Approximate values from a learned model for real and hypothetical materials

crystal & symmetry & functional & result \\
\hline
B2O5Y & P2_1/c, No. 14 & ML-r2SCAN and HSE06 & strongest infrared line's intensity 1655 km/mol \\
SrTa3Nb12In6Ru3 & Immm & ML-r²SCAN & reflectance (dip in reflectance) 52.3 % \\